{"compound": "Au3Zn/AlN(0001) interface", "method": "ML-DFT-r2SCAN", "interfacial energy γ [J/m2]": 1.51}
{"compound": "NiAs2/AlN(10-10) interface", "method": "ML-DFT-r2SCAN", "interfacial energy γ [J/m2]": 2.36}
{"compound": "HfNi2Ga on N-terminated diamond(110)", "method": "ML-DFT-r2SCAN", "interfacial energy γ [J/m2]": 4.97}
{"compound": "HfRu/InP(001) interface", "method": "ML-DFT-r2SCAN", "interfacial energy γ [J/m2]": 0.61}
{"compound": "Ta5B6/Si(001) interface", "method": "ML-DFT-r2SCAN", "interfacial energy γ [J/m2]": 1.75}
{"compound": "FeNi/CdTe(110) interface", "method": "ML-DFT-r2SCAN", "interfacial energy γ [J/m2]": 2.04}
{"compound": "NbB on AlP(110)", "method": "ML-DFT-r2SCAN", "interfacial energy γ [J/m2]": 1.65}
{"compound": "La3Se4 on Si(111)", "method": "ML-DFT-r2SCAN", "interfacial energy γ [J/m2]": 0.78}